## Al1 Nb1 Rh2 (P4/mmm, #123)
ML-r²SCAN results
interband ε2 (0.75 eV): 18.5

## Au1 Mo1 Nb2 (P4/mmm, #123)
ML-r²SCAN results
interband ε2 (0.75 eV): 46.3